Approximate values from a learned model for real and hypothetical materials (not calculations).

Q: What does ML-HSE06 give for NaRhGeO4 [P4_122, #91]?
A: The predicted bandgap energy is 3.78 eV.

Task: estimate the ML-r2SCAN with HSE06 band edges result for an Al dopant on a Zn site (Al_Zn) in CuZnGaSe3 [Cm, #8] (growth conditions most conducive to defect formation) (remark: further charges may be stable).
Answer: midgap formation energy 0.33 eV

Task: estimate the ML-r2SCAN with HSE06 band edges result for a Ti3Pd5/4H-SiC(000-1) Schottky contact (remark: this method failed a lab check).
Answer: n-type Schottky barrier 1.39 eV

Q: What does ML-r2SCAN give for a Be7Cd(O2)8(01-1) slab [P1, #1]?
A: The surface energy σ is 0.71 J m-2.

Q: What does ML-r2SCAN+rVV10 with HSE06 band edges give for the cubic PbTe(111)/hexagonal MgTe(10-10) heterojunction, lattice match 2?
A: The valence-band edge of PbTe above that of MgTe is 0.94 eV.

Task: estimate the ML-HSE06 + SOC result for In0.6875Ga0.3125As/InAs0.8125Sb0.1875 on GaSb(001) (remark: this method failed a lab check).
Answer: valence-band edge of In0.6875Ga0.3125As above that of InAs0.8125Sb0.1875 -0.10 eV

Q: What does ML-r2SCAN on a learned potential's paths give for migration of the Sm interstitial in Sm2ZrS5 [Pnma, #62] (ion charge: 1, path: the easiest)?
A: The Em is 1.33 eV.

Task: estimate the ML-HSE06+D3 result for N3Se3Cl3 [P2_1/m, #11].
Answer: E_form 0.11 eV per atom